To the reader: each result here is what a machine-learned model estimates the named functional would give, not a calculation or measurement. Some random noise has been added.

The predicted work of separation (relaxed separated slabs minus the joined interface, per unit area, with the impurity on its preferred side) for the Cu(001)/V2C(111) junction incorporating S at 4.5 atoms per nm² (remark: not checked against measurements), using ML-estimated r2SCAN meta-GGA, is 1.2 J/m².
Going by ML-estimated r²SCAN+rVV10, the work of separation after relaxation for the interface between Mo(110) and ScB2(10-11) containing B impurities at 9.6e14 cm⁻² (remark: this method has passed no lab check, and failed one on pairs that react) should be about 4.51 J/m².
For CuAu(101) bonded to MoO2(-101) with 2/3 ML of Ti in between (remark: not checked against measurements), the relaxed separation work at the ML-estimated r2SCAN meta-GGA level of theory is about 1.9 J/m².
The relaxed work of separation obtained with ML-estimated r²SCAN+rVV10 for the NiAl(110)-on-Sc-terminated ScB2(11-21) interface carrying 13.1 atoms of S per square nanometre (remark: this method has passed no lab check, and failed one on pairs that react) is 3.04 J/m².
If ML-estimated r2SCAN meta-GGA is used for Ta(110) bonded to ZrN(001) with H at a coverage of 0.50 ML in between (remark: not checked against measurements), the resulting relaxed separation work (lower of the values for leaving the impurity on the film or on the substrate) is 1.9 J/m².
The table lists the ML-estimated r2SCAN meta-GGA work of separation after relaxation for an interface holding 1.2e15 atoms/cm² of C between Ag(001) and Si-terminated V3Si(111) (remark: not checked against measurements) as 1.2 J/m².
Estimated relaxed film-substrate work of separation for Pb(001) on Ti2N(111) with an amount of Mg equivalent to 1.62 ML where the two meet (remark: not checked against measurements) (ML-estimated r2SCAN meta-GGA): about 1.1 J/m².
Result for the Au(111)/YVO4(100) boundary decorated with an amount of O equivalent to 0.17 ML (remark: this method failed a lab check: a work of adhesion's change between two substrates), ML-estimated r²SCAN+rVV10 level, relaxed work of adhesion: about 0.65 J/m².
The ML-estimated r2SCAN meta-GGA result for the work of separation (relaxed separated slabs minus the joined interface, per unit area, with the impurity on its preferred side) of the interface between NiAl(110) and ZrC(001) containing a sheet density of 8.3e14 N atoms per cm² (remark: not checked against measurements) is about 1.68 J/m².
With exchange and correlation described by ML-estimated r2SCAN meta-GGA, the work of separation for Rh(111)/KTaO3(110) with 3/4 ML of P between film and substrate (remark: not checked against measurements) is 0.39 J/m².
Applied to the Cu(001)/RuO2(100) stack with 6.0e14 B atoms per square centimetre between the layers (remark: not checked against measurements), ML-estimated r2SCAN meta-GGA gives the relaxed work of separation (impurity left on the energetically preferred surface) as 1.20 J/m².
We consider the Rh(111)-on-rutile-structured TiO2(101) interface carrying 8.0 atoms/nm² of Mn (remark: this method failed a lab check: a work of adhesion's change between two substrates), for which the ML-estimated r²SCAN+rVV10 separation energy per unit area (after relaxation, impurity kept on the side that minimizes the energy) is about 1.8 J/m².
ML-estimated r²SCAN+rVV10 relaxed work of adhesion for a film of W(110) on Ti5Si3(10-10) with 0.59 ML of Cl at the interface (remark: this method has passed no lab check, and failed one on pairs that react): about 0.9 J/m².
